magnesium selenide (MgSe) (Fm-3m), point defect F<sub>Se</sub> by ML-DD-RSH-CAM (remark: further charges may be stable) -> E(-1/0) - E<sub>VBM</sub> 3.19 eV
InZn<sub>2</sub>LiS<sub>4</sub> (I-42m), point defect v<sub>S</sub> by ML-HSE06 (remark: further charges may be stable) -> E(-1/0) - E<sub>VBM</sub> 3.07 eV
YNbO4 (C2/c), O vacancy by ML-r2SCAN with HSE06 band edges (remark: further charges may be stable) -> E(-1/0) - E<sub>VBM</sub> 4.66 eV
CuInW2O8 (C2/c), F on O's site by ML-DD-RSH-CAM (remark: further charges may be stable) -> E(-1/0) - E<sub>VBM</sub> 2.29 eV
GaCdSbTe (R3m), point defect Ge<sub>Sb</sub> by ML-HSE06 (remark: further charges may be stable) -> E(-1/0) - E<sub>VBM</sub> 0.02 eV
germanium diselenide (GeSe<sub>2</sub>) (P2<sub>1</sub>/c), point defect Br<sub>Se</sub> by ML-r2SCAN+rVV10 with HSE06 band edges (remark: further charges may be stable) -> E(-1/0) - E<sub>VBM</sub> 1.50 eV
CuGaSe2 (I-42d), Cu vacancy by ML-HSE06 (remark: further charges may be stable) -> E(-1/0) - E<sub>VBM</sub> 0.04 eV
NaCuTe (I41md), Na vacancy by ML-HSE06 (remark: further charges may be stable) -> E(-1/0) - E<sub>VBM</sub> 0.04 eV
Bi<sub>4</sub>Au<sub>3</sub>Sm<sub>3</sub> (I-43d), point defect C<sub>Bi</sub> by ML-r2SCAN+rVV10 with HSE06 band edges (remark: further charges may be stable; 4f levels left out) -> E(-1/0) - E<sub>VBM</sub> 0.20 eV
scandium molybdate (Sc<sub>2</sub>Mo<sub>3</sub>O<sub>12</sub>) (Pbcn), point defect Mn<sub>Sc</sub> by ML-DD-RSH-CAM (remark: further charges may be stable) -> E(-1/0) - E<sub>VBM</sub> 4.14 eV
La2Cu2O2TeS (P4mm), N on O's site by ML-r2SCAN with HSE06 band edges (remark: further charges may be stable) -> E(-1/0) - E<sub>VBM</sub> 0.00 eV
rubidium cadmium chloride (RbCdCl<sub>3</sub>) (Pnma), point defect Li<sub>Cd</sub> by ML-r2SCAN+rVV10 with HSE06 band edges (remark: further charges may be stable) -> E(-1/0) - E<sub>VBM</sub> 1.33 eV
barium diselenide (BaSe<sub>2</sub>) (C2/c), point defect Co<sub>Se</sub> by ML-HSE06 (remark: further charges may be stable) -> E(-1/0) - E<sub>VBM</sub> 1.42 eV
bismuth triiodide (BiI<sub>3</sub>) (P-31m), point defect H<sub>i</sub> by ML-r2SCAN+rVV10 with HSE06 band edges (remark: further charges may be stable) -> E(-1/0) - E<sub>VBM</sub> 1.81 eV
PdSeO4 (C2/c), S on O's site by ML-HSE06 (remark: further charges may be stable) -> E(-1/0) - E<sub>VBM</sub> 2.66 eV
MoSe2 (R3m), Nb on Mo's site by ML-DD-RSH-CAM (remark: further charges may be stable) -> E(-1/0) - E<sub>VBM</sub> 0.06 eV
In<sub>5</sub>CsS<sub>8</sub> (C2/m), point defect O<sub>S</sub> by ML-r2SCAN+rVV10 with HSE06 band edges (remark: further charges may be stable) -> E(-1/0) - E<sub>VBM</sub> 2.48 eV
anti-La2O3-type Mg<sub>3</sub>Sb<sub>2</sub>, point defect Cu<sub>Mg</sub> by ML-HSE06 (remark: further charges may be stable) -> E(-1/0) - E<sub>VBM</sub> 0.00 eV
IrIn<sub>19</sub>Bi<sub>12</sub>O<sub>48</sub> (R-3), point defect Li<sub>Ir</sub> by ML-DD-RSH-CAM (remark: further charges may be stable) -> E(-1/0) - E<sub>VBM</sub> 1.01 eV
xenotime terbium phosphate, point defect Zr<sub>Tb</sub> by ML-r2SCAN with HSE06 band edges (remark: further charges may be stable; 4f levels left out) -> E(-1/0) - E<sub>VBM</sub> 7.51 eV
C<sub>3</sub>H<sub>10</sub>N<sub>10</sub>O (P-1), point defect v<sub>O</sub> by ML-HSE06 (remark: further charges may be stable) -> E(-1/0) - E<sub>VBM</sub> 4.19 eV
ordered ZnSe<sub>0.5</sub>S<sub>0.5</sub> (P3m1), point defect Li<sub>Zn</sub> by ML-r2SCAN with HSE06 band edges (remark: further charges may be stable) -> E(-1/0) - E<sub>VBM</sub> 0.13 eV
YBO2Se (Cmc21), Ti on Y's site by ML-HSE06 (remark: further charges may be stable) -> E(-1/0) - E<sub>VBM</sub> 2.50 eV
scandia (Sc<sub>2</sub>O<sub>3</sub>) (C2/m), point defect N<sub>O</sub> by ML-HSE06 (remark: further charges may be stable) -> E(-1/0) - E<sub>VBM</sub> 1.75 eV